Estimated by a model fitted to DFT

ML-estimated HSE06 gives a nearest-neighbor pair of a H atom at an interstitial site and a Be atom occupying a Hf site in monoclinic HfO2 in P21/c (remark: shallow levels aren't counted) a ε(+1/-1) measured down from the conduction band edge of 4.57 eV.
estimated HSE06 gives a complex of a single Be interstitial and substitutional Sc on the Si site at nearest-neighbour separation in diamond cubic Si in Fd-3m (remark: shallow levels aren't counted) an energy of the +1/-1 transition below the conduction band bottom of 0.08 eV.